# Learned estimates of DFT results for possibly hypothetical materials (not calculations)

ML-r2SCAN+rVV10 run on NbPd3(112) [I4/mmm]/Ga2Se3(010) [Cc] interface (remark: this method failed a lab check) finished: work of separation = 1.71 J/m²
ML-r2SCAN+rVV10 with HSE06 band edges run on arsenene monolayer in contact with Os(10-10) (remark: this method failed a lab check) finished: electron barrier = 0.99 eV
ML-r2SCAN run on Pt3Sb/a-ZrO2 interface (remark: a learned potential made the glass; this method failed a lab check) finished: effective work function = 4.85 eV
ML-HSE06+D3 run on monoclinic Ag2HgSiTe4 in #7 finished: predicted band gap = 1.24 eV
ML-r2SCAN+rVV10 with HSE06 band edges run on SrF2(111) (fluorite type)–Ga(010) interface finished: electron barrier = 3.47 eV
ML-r2SCAN with HSE06 band edges run on AlGaN2(10-10) with a ZrPd3 overlayer (remark: this method failed a lab check) finished: electron barrier = 1.83 eV
ML-r2SCAN with HSE06 band edges run on tetragonal Ta2FePtSn2 in #122, P at the Sn position, in the growth limit that most favours this defect (remark: further charges may be stable) finished: formation energy with Fermi level in mid gap = 1.60 eV
ML-HSE06 + spin-orbit coupling run on Sn0.09375Ge0.90625–In0.4375Al0.5Ga0.0625As heterointerface on a (110) Si0.5Ge0.5 substrate (remark: this method failed a lab check) finished: hole barrier from the first layer into the second = 0.91 eV
ML-r2SCAN with HSE06 band edges run on monoclinic BaMo3S10 in #14, La at the Ba position, in the growth limit that most favours this defect (remark: further charges may be stable) finished: formation energy with Fermi level in mid gap = 0.83 eV
ML-r2SCAN run on ThAsO4 in I41/a, (112) surface finished: ionization potential = 6.37 eV
ML-HSE06 run on orthorhombic Ag2GeS3 in #36, Y at the Ge position (remark: further charges may be stable) finished: transition level above valence band (+1/0) = 0.19 eV
ML-r2SCAN+rVV10 run on Fm-3m KBr(100) on I-42d CuAlS2(110) (remark: this method failed a lab check) finished: work of separation = 0.28 J/m²
ML-r2SCAN run on triclinic Fe2GeO3 in #2 finished: bulk modulus = 73 GPa
ML-r2SCAN run on Na4NiH6 in R-3c finished: hole mass = 3.8 m_e
ML-r2SCAN run on cubic PtBBi in #216 finished: predicted band gap = 0.00 eV
ML-r2SCAN+rVV10 run on monoclinic ScAl3N4 in #8 finished: mean electron mass = 0.39 electron masses
ML-r2SCAN+rVV10 with HSE06 band edges run on trigonal NaLi2Bi in #164, missing Li atom, in the growth limit that most favours this defect (remark: further charges may be stable) finished: formation energy with Fermi level in mid gap = 0.00 eV
ML-r2SCAN run on hexagonal Zr2Nb3Ru in #194 finished: energy of formation = -0.23 eV per atom
ML-r2SCAN run on η-carbide-type Ti3Zn3O, zinc–titanium anti-site defect pair, charge: 0 finished: energy to exchange two nearby atoms = 2.43 eV
an ML model of a dielectric-dependent hybrid + spin-orbit coupling run on Ba0.5Sr0.5Hf0.5Ti0.5O3–SrTi0.75Sn0.25O3 heterointerface on a (001) NdScO3 substrate (remark: this method failed a lab check) finished: electron barrier from the first layer into the second = -0.59 eV
ML-r2SCAN+rVV10 with HSE06 band edges run on NbO2(100) [I41/a] on BeO(0001)A [P63mc], coincidence cell 2 finished: valence offset (film less substrate) = 3.61 eV
ML-r2SCAN+rVV10 with HSE06 band edges run on InSe monolayer in contact with TaC(100) (remark: this method failed a lab check) finished: electron barrier = -0.01 eV
ML-r2SCAN run on Y in Al at 900 K finished: free energy of segregation to grain boundaries = -0.90 eV
ML-HSE06 run on rhombohedral sodium hexafluoroarsenate(V) (NaAsF6) in #148 finished: electronic permittivity = 1.86